Properties predicted by machine learning for possibly hypothetical materials (not first-principles results):

We ran ML-r2SCAN+U on Be and Ca on each other's sites in CaBe3O8 (space group Iba2, no. 45) (charge: 0) and found that its defect formation energy E_form of a closely spaced antisite pair is 3.1 eV.

We ran ML-DFT-r2SCAN on RbY2MgCuS6 (100) (space group P-1, no. 2) (from the bulk band edges) and found that its ionization energy is 4.7 eV.

We ran ML-DFT-r2SCAN on a crystalline Ni3Mo gate on a-HfSiO4, interfacial oxygen 7 nm⁻² (remark: a learned potential made the glass) and found that its ideal work of separation with unrelaxed surfaces is 1.5 J/m².

We ran ML-DFT-r2SCAN on a neutral O monovacancy (VO) in CaSn(SO4)2 (space group P-3m1, no. 164) (O-rich) and found that its defect formation enthalpy ΔHf is 2.5 eV.

When HoPt2Al (211) (space group Pnma, no. 62) is calculated with ML-DFT-r2SCAN, the work function Φ is 4.0 eV.

We ran ML-r2SCAN+rVV10 on KAg2TaSe4 (space group Ama2, no. 40) (temperature: 300) and found that its mean κ_lat at 300 K with no phonon–isotope scattering (r2SCAN phonon BTE) is 0.31 W/(m·K).

We ran ML-r2SCAN+rVV10 on Na(110) [Im-3m] on top of InSe(0001) [P63/mmc] (remark: this method failed a lab check) and found that its W_sep is 0.7 J/m².

We ran ML-DFT-HSE06 on Ca5Nb4V6O30 (space group Pnma) and found that its estimated band gap is 4.1 eV.

We ran ML-r2SCAN+rVV10 on La6RuSe5 (space group C2/m, no. 12) and found that its estimated band gap is 0.0 eV.

We ran ML-r2SCAN+rVV10 on amorphous Ni70La30 oxide (remark: a learned potential made the glass) and found that its gravimetric density is 6.1 g/cm3.

When Ba2ZnTe2F2 (space group P-4m2, no. 115) is calculated with ML-DFT-r2SCAN, the ε∞ is 5.1.

When AgLaOS(001) [P4/nmm] on top of Tl2PtCl6(100) [Fm-3m] is calculated with ML-r2SCAN+rVV10 (remark: this method failed a lab check), the W_sep is 0.5 J/m².

When a-Ta0.57Hf0.26Ti0.17O2.29 is calculated with ML-r2SCAN+rVV10 (remark: a learned potential made the glass), the formation energy per atom is -3.2 eV per atom.

When K2Rb4Y2MgBe2O9 (space group Pm, no. 6) (at 300 K) is calculated with ML-DFT-r2SCAN, the isotopically pure lattice thermal conductivity is 1.7 W/(m·K).

When Ge2Mo2N5 (space group R3m) is calculated with ML-DFT-r2SCAN, the electron-phonon resistivity at 300 K is 36 micro-ohm cm.

We ran ML-DFT-r2SCAN on Y6Ti6Be2Cu6O29 (space group Cmc21, no. 36) and found that its ΔHf is -2.9 eV per atom.

When a Na-on-Y substitution (Na_Y) in zircon-type yttrium vanadate (in the growth that favours it most) is calculated with ML-r2SCAN with HSE06 band edges (remark: further charges may be stable), the defect formation enthalpy with the Fermi energy at midgap is 2.3 eV.

When HgZnO2 (space group C2/c, no. 15) is calculated with ML-GW (G0W0 from r2SCAN), the estimated band gap is 2.8 eV.

We ran ML-DFT-r2SCAN on Cd-doped Ni at 450 K and found that its free energy of grain boundary segregation is -0.7 eV.

We ran ML-r2SCAN+rVV10 on Ti(10-11)/1L-PtTe2 and found that its work of separation without relaxation is 2.9 J/m².

When K4RbCrCuF10 (space group Cmcm) is calculated with ML-r2SCAN+U and HSE06, the ε∞ is 2.1.

We ran ML-DFT-r2SCAN on Rb5Hf6Mo2O4 (111) (space group Cm, no. 8) and found that its work function Φ is 2.2 eV.

When the Si2N2O(010)–Al(111) interface is calculated with ML-r2SCAN+rVV10 (remark: this method failed a lab check), the W_sep is 1.9 J/m².

When Hf2Ge (space group I4/mcm, no. 140) is calculated with ML-PBEsol + SOC, the electron-phonon resistivity at 300 K is 25 micro-ohm cm.

When amorphous hafnium strontium zirconium oxynitride (Sr/(Hf+Sr+Zr) = 0.15, Zr/(Hf+Sr+Zr) = 0.11, N/(N+O) = 0.12) is calculated with ML-r2SCAN with HSE06's shift (remark: a learned potential made the glass; this method failed a lab check), the estimated band gap energy by the Tauc method is 4.2 eV.

We ran ML-DFT-r2SCAN on a BaGa gate on a-ZrO2, interfacial oxygen 2 nm⁻² (remark: a learned potential made the glass) and found that its ideal work of separation with unrelaxed surfaces is 2.7 J/m².

When SrIn5Cu13Pd3Au15 (space group Pnma, no. 62) is calculated with ML-DFT-r2SCAN, the plasma frequency ωp is 4.7 eV.

When ZrGa on ZnO(10-10) is calculated with ML-DFT-r2SCAN, the interface energy E_int is -1.5 J/m².

When Pb4Bi2Se7 (space group R-3m, no. 166) is calculated with ML-DFT-HSE06, the estimated band gap is 0.7 eV.

When Ta2O5(110) [C2/c] on top of Sr2TiO4(001) [I4/mmm] is calculated with ML-r2SCAN+rVV10 (remark: this method failed a lab check), the W_sep is 1.7 J/m².

When CaMg2Cu3Ge3 (space group Cmm2, no. 35) is calculated with ML-DFT-r2SCAN, the estimated band gap is 0.0 eV.

We ran ML-r2SCAN+rVV10 on Ce3Sb2Te3 (space group Pm-3n, no. 223) and found that its compression modulus is 56 GPa.